Approximate values from a learned model for real and hypothetical materials

| compound | space group | functional | sunlight absorbed by an opaque piece [%] |
|---|---|---|---|
| hexagonal YCaTi$_{4}$Cr$_{2}$ | P-6m2 | ML-DFT-r2SCAN | 45.0 |
| orthorhombic Pd$_{3}$PtSc$_{2}$ | Ibam | ML-DFT-r2SCAN | 44.9 |
| monoclinic La$_{2}$IrAgIn | P2$_{1}$/m | ML-DFT-r2SCAN | 43.3 |
| NbAg4Au | C2/m | ML-DFT-r2SCAN | 37.7 |
| orthorhombic Y$_{4}$InGaIr$_{2}$ | I222 | ML-DFT-r2SCAN | 46.1 |
| tetragonal NiRhPd | I4mm | ML-DFT-r2SCAN | 23.7 |
| trigonal Sr$_{2}$Co$_{4}$GeSi | P-3m1 | ML-DFT-r2SCAN | 48.2 |
| trigonal RhCu$_{2}$Al$_{3}$ | P-3m1 | ML-DFT-r2SCAN | 36.8 |
| tetragonal HfCuAlGe | P4/nmm | ML-DFT-r2SCAN | 43.6 |
| hexagonal SrZnGe | P-6m2 | ML-DFT-r2SCAN | 56.0 |
| La2SnPdAu | P4/nmm | ML-DFT-r2SCAN | 47.2 |
| monoclinic CoNi$_{3}$Pt$_{2}$ | P2/m | ML-DFT-r2SCAN | 27.1 |